BaBiO(GaO3) (#12) by ML-r²SCAN => elastic constant (C66) 18.3 GPa
Fr4CoSb2Cl12 (#4) by ML-r2SCAN+rVV10 => elastic constant (C11) 29 GPa
KCaZnBr5 (#15) by ML-r2SCAN+rVV10 shifted to the HSE06 gap => efficiency of an ideal solar cell 0.5 μm thick by direct absorption 0.0 %
Ba6CaSn3S14 (#4) by ML-r2SCAN+rVV10 => estimated least direct gap slope with log volume 0.58 eV
CaAuGa2 (#62) by ML-r²SCAN => colour CIELAB (L*) 79.2
LaAgSb2 (#129) by ML-r2SCAN+rVV10 => estimated band gap with spin-orbit coupling 0.00 eV
RbGdW2O8 (#15) by ML-r2SCAN+U => lead of parallel spins over the best other order 0 meV per magnetic atom
ZnInPSe (#160), Pt incorporated on the In sublattice by ML-r2SCAN, against HSE06's band edges => defect's deepest level, from the nearer band edge 0.72 eV
CdTe (F-43m), N on Te's site by ML-r2SCAN+rVV10 with HSE06 band edges (remark: further charges may be stable) => transition level below conduction band (0/-1) 1.49 eV
Sc2SbTe (#160) by ML-r²SCAN => states at Fermi level 0.561 per eV per atom
Ba7Ga3Ge2SbPd3O23 (Pc) by ML-r²SCAN => estimated least direct gap 1.20 eV
TeH2S3O (#19) by ML-r2SCAN+rVV10 => mean phonon frequency 584 cm-1